Surrogate-model predictions

| formula | functional | remark | result |
|---|---|---|---|
| B6O(01-12) with a BaSnF6(10-10) overlayer | surrogate r2SCAN+rVV10 | - | separation work 1.95 J/m^2 |
| Pm-3m PrHg(110) on I-42d CaGeN2(110) | surrogate r2SCAN+rVV10 | this method failed a lab check: work of separation | separation work 1.94 J/m^2 |
| SiO2(001) (I-42d) with a MoP2(010) overlayer | surrogate r2SCAN+rVV10 | this method failed a lab check: work of separation | separation work 1.41 J/m^2 |
| ScGe(010) with a V2B3(111) overlayer | surrogate r2SCAN+rVV10 | - | separation work 2.59 J/m^2 |
| P63/mcm Ti5Si3(10-11) on Pnma LaGaO3(001) | surrogate r2SCAN+rVV10 | this method failed a lab check: work of separation | separation work 2.3 J/m^2 |
| Be(0001)/B-terminated YB2(0001) (aluminium diboride type) interface | surrogate r2SCAN+rVV10 | this method has passed no lab check, and failed one on pairs that react | ideal work of separation (W_sep) 4.35 J/m^2 |
| ZnWO4(110) with a Zr(0001) overlayer | surrogate r2SCAN+rVV10 | this method failed a lab check: work of separation | separation work 3.6 J/m^2 |
| TmMg(100) with a PtGe(011) overlayer | surrogate r2SCAN+rVV10 | - | separation work 3.35 J/m^2 |
| NdCd(111) with a W5Si3(101) overlayer | surrogate r2SCAN+rVV10 | - | separation work 3.19 J/m^2 |
| Ni(111)/LiYF4(112) (scheelite type) interface | surrogate r2SCAN+rVV10 | this method failed a lab check: a work of adhesion's change between two substrates | ideal work of separation (W_sep) 0.59 J/m^2 |
| Os(0001)/HfO2(100) (polar orthorhombic hafnia structure) interface | surrogate r2SCAN+rVV10 | this method failed a lab check: a work of adhesion's change between two substrates | ideal work of separation (W_sep) 1.74 J/m^2 |
| CaZnF4(001) with a Tm(10-10) overlayer | surrogate r2SCAN+rVV10 | this method failed a lab check: work of separation | separation work 2.59 J/m^2 |
| P6/mmm TaB2(10-11) on Pnma YF3(010) | surrogate r2SCAN+rVV10 | this method failed a lab check: work of separation | separation work 0.61 J/m^2 |
| Fm-3m Co2FeAl(110) on I4/mmm In(001) | surrogate r2SCAN+rVV10 | - | separation work 2.09 J/m^2 |
| IrF3(10-11) with a Ni3Si(100) overlayer | surrogate r2SCAN+rVV10 | this method failed a lab check: work of separation | separation work 2.68 J/m^2 |
| MgAu(110) with a FePt(101) overlayer | surrogate r2SCAN+rVV10 | - | separation work 2.99 J/m^2 |
| I41/amd Sn(110) on Pm-3m HoHg(110) | surrogate r2SCAN+rVV10 | - | separation work 1.84 J/m^2 |
| LaYO3(100) with a K2Te(110) overlayer | surrogate r2SCAN+rVV10 | - | separation work 0.86 J/m^2 |
| P63/mmc Nb2GaC(0001) on Fm-3m CaS(100) | surrogate r2SCAN+rVV10 | this method failed a lab check: work of separation | separation work 1.24 J/m^2 |
| TiGe2(111) with a V8N(110) overlayer | surrogate r2SCAN+rVV10 | - | separation work 3.89 J/m^2 |
| Fm-3m TaC(100) on P3121 BeF2(01-11) | surrogate r2SCAN+rVV10 | this method failed a lab check: work of separation | separation work 1.3 J/m^2 |
| Al5C3N(0001) with a Be(0001) overlayer | surrogate r2SCAN+rVV10 | this method failed a lab check: work of separation | separation work 1.23 J/m^2 |
| Zr2Si(211) with a WC(10-10) overlayer | surrogate r2SCAN+rVV10 | - | separation work 4.71 J/m^2 |
| Mo(110) with a Ni3P(110) overlayer | surrogate r2SCAN+rVV10 | - | separation work 4.13 J/m^2 |
| HoAs(100) with a PdTe2(0001) overlayer | surrogate r2SCAN+rVV10 | - | separation work 0.76 J/m^2 |
| hexagonal CdS(0001)A with a Ta(110) overlayer | surrogate r2SCAN+rVV10 | this method failed a lab check: work of separation | separation work 3 J/m^2 |
| P63/mmc Ti2GaN(10-10) on Fm-3m LiBr(110) | surrogate r2SCAN+rVV10 | this method failed a lab check: work of separation | separation work 0.44 J/m^2 |
| Au(111)/N-terminated Ti3AlN(111) (antiperovskite type) interface | surrogate r2SCAN+rVV10 | this method has passed no lab check, and failed one on pairs that react | ideal work of separation (W_sep) 2.23 J/m^2 |
| tetragonal ZrO2(001) with a MoGe2(001) overlayer | surrogate r2SCAN+rVV10 | this method failed a lab check: work of separation | separation work 1.49 J/m^2 |
| Cu(100) with a Cr5B3(001) overlayer | surrogate r2SCAN+rVV10 | - | separation work 4.11 J/m^2 |
| HfIr3(111) with an Ag(110) overlayer | surrogate r2SCAN+rVV10 | - | separation work 2.73 J/m^2 |
| BaMg2Bi2(0001) with a ZnF2(101) overlayer | surrogate r2SCAN+rVV10 | - | separation work 0.96 J/m^2 |